Approximate values: calculated results with some random noise added.

Modelling a F dopant on an O site paired with a Zr dopant on an Y site (F$_\text{O}$–Zr$_\text{Y}$) in C-type yttrium oxide with approximate DFT (r2SCAN), one finds that the binding energy (energy released on pairing) for F$_\text{O}$[1-] + Zr$_\text{Y}$[0] -> (F$_\text{O}$-Zr$_\text{Y}$)[1-] is 0.2 eV.
For the work of separation per unit area for a film of hexagonal ZnO(0001)A on orthorhombic SrGa$_{2}$Te$_{4}$(010), the approximate r2SCAN+rVV10 value is 1.0 J m⁻².
The electron Schottky barrier that approximate r2SCAN with HSE06 band edges assigns to TaV$_{2}$ on diamond(111) (remark: this method failed its lab check) is 3.51 eV.
Based on approximate DFT (r2SCAN), the ΔE$_{seg}$ (deepest site) for the Ru(Ni) alloy at 700 K is estimated at about -0.87 eV.
Note on a film of cubic RuTe$_{2}$(111) on rhombohedral ZrCl$_{2}$(0001): work of separation per unit area with approximate r2SCAN+rVV10 is about 0.23 J m⁻².
Approximate DFT (r2SCAN) lowest calculated energy vs. the NN pair (charge 0, separation 3.99 Å) for B on Si's site next to F on O's site in HfSiO4 (I41/amd): about 1.7 eV.
Result for Mo0.75W0.25Te2 on MoSeTe, approximate r2SCAN+rVV10 with HSE06 band edges level, ΔE$_{c}$ (Mo$_{0.75}$W$_{0.25}$Te$_{2}$ relative to MoSeTe): about -0.04 eV.
Note that the approximate hybrid DFT (HSE06) relative energy (P site in bulk-like In$_{0.5}$Ga$_{0.5}$P vs. main interface site) for Sb in place of P at the interface of In0.5Al0.5P on In0.5Ga0.5P(001) (1.55×10¹⁴ per cm²) is 0.02 eV.
Property: binding energy (energy released on pairing) for Si$_\text{Hf}$[0] + Ta$_\text{Hf}$[1+] -> (Si$_\text{Hf}$-Ta$_\text{Hf}$)[1+]; system: a Si dopant on a Hf site paired with a Ta dopant on a Hf site (Si$_\text{Hf}$–Ta$_\text{Hf}$) in ordered Hf$_{0.5}$Zr$_{0.5}$O$_{2}$ (#7, atomically ordered alloy); approximate DFT (r2SCAN) value: about -0.31 eV.
Property: vacancy formation energy; system: Ge migration by the vacancy mechanism in Ta (Im-3m, bcc, on Ta's site, paired with a vacancy of Ta); approximate DFT (r2SCAN) value: about 3.5 eV.
We report the approximate hybrid DFT (HSE06) binding energy (energy released on pairing) for neutral pair from neutral constituents for a C dopant on a N site paired with a Zn dopant on an Al site (C$_\text{N}$–Zn$_\text{Al}$) in AlN (aluminum nitride) as about 0.52 eV.
At the approximate DFT (r2SCAN) level, the segregation energy E$_{seg}$ from the AlAs interior for Zn incorporated on Al or Ga sites at the AlAs/GaAs(001) heterojunction interface (1.56×10¹⁴ cm⁻²) is -0.20 eV.
The approximate DFT (r2SCAN) functional places the (2+/1+) level relative to the valence band maximum for interstitial Cu (Cu$_\text{i}$) in low quartz (silica) at about 0.35 eV.
We report the approximate r2SCAN (Ansatz, relaxing) GB segregation energy E$_{seg}$ per defect for the S-doped Ru (10-11) GB (substitutional, loose + tight sites, 2× cell) as -1.43 eV.
Estimated (1-/3-) level relative to the valence band maximum for a Ba dopant on a Hf site paired with a F dopant on an O site (Ba$_\text{Hf}$–F$_\text{O}$) in monoclinic hafnium oxide (approximate PBE0): about 5.7 eV.
Density functional theory with approximate DFT (r2SCAN) puts the E$_{seg}$ (from bulk Ge) for the O interstitial at the interface between Si$_{0.5}$Ge$_{0.5}$ and the Ge(001) substrate (0.78×10¹⁴ cm⁻²) (remark: the alloy is an ordered stand-in) at -1.8 eV.
